# Surrogate-model predictions for possibly hypothetical materials

At the ML-r2SCAN+rVV10 level, amorphous SiO2–B2O3–TiO2 (83.1 mol% SiO2, 9.3 mol% B2O3, 7.7 mol% TiO2) (remark: a learned potential made the glass) shows an elastic modulus (E) of 55 GPa.
At the ML-r2SCAN level, a (110)-oriented TiWIr2 surface [Fm-3m, No. 225] shows a workfunction of 4.63 eV.
According to ML-r2SCAN, V3AlC2 [C2/m, No. 12] has a modulus of rigidity of 143 GPa.
According to ML-r2SCAN, LaRhPd2In4 [R-3m, No. 166] has a plasma frequency of 4.39 eV.
At the ML-r2SCAN with HSE06 band edges level, lanthanum on the calcium site in Ca2LiZn2P3 [P63/mmc, No. 194] (growth conditions giving the lowest defect formation energy) (remark: further charges may be stable) shows a defect formation energy E^f for a mid-gap Fermi level of 0.38 eV.
According to ML-r2SCAN, ZrFe2Al9 [P6/mmm, No. 191] has a K0 of 109 GPa.
At the ML-r2SCAN level, CsLaSiO4 [Pnma, No. 62] shows an estimated VBM–CBM gap of 5.15 eV.
At the ML-r2SCAN+rVV10 level, Pnnm OsAs2(010) on R-3c Al2O3(0001) (remark: this method failed a lab check) shows an ideal work of separation (W_sep) of 0.64 J/m^2.